At the ML-r2SCAN level, Ca3Tc on amorphous HfO2 (remark: a learned potential made the glass) shows a unrelaxed work of separation of 2.85 J/m².
According to ML-r2SCAN, the La₃Ir/Al₂O₃ interface (remark: a learned potential made the glass; this method failed a lab check) has an effective work function of 3.36 eV.
At the ML-r2SCAN level, triclinic O13 Ra3 V4 (P1̄) (remark: without LO-TO splitting) shows a highest zone-center phonon of 959 cm-1.
At the ML-r²SCAN on a learned potential's paths level, O vacancy hopping in triclinic C₂₄H₁₄O₄ (P1̄) (ion charge: 2, path: the easiest) shows a migration barrier of 1.13 eV.
At the ML model of a dielectric-dependent hybrid + spin-orbit coupling level, the junction between β-Ga₂O₃ and β-Al₀.₇₅In₀.₅Ga₀.₇₅O₃ on β-In₀.₂₅Ga₁.₇₅O₃(2̄01) (remark: this method failed a lab check) shows an electron barrier from the first layer into the second of 0.34 eV.
At the ML-DD-r²SCANH with spin-orbit coupling level, triclinic C₁₃H₁₆N₂O₃ (P1̄) shows a predicted band gap of 5.22 eV.
According to ML-r²SCAN+rVV10, melt-quenched amorphous Hf₀.₆₉Ba₀.₁₂Ca₀.₁₂Al₀.₀₇O₁.₇₂₅ (remark: a learned potential made the glass) has a Young's modulus of 113 GPa.
According to ML-r2SCAN, orthorhombic Hf1 O4 Zn2 (Cmmm) has a formation energy of -2.39 eV/atom.